BiBa's room-temperature ML-estimated Debye temperature θ_D is 165 K.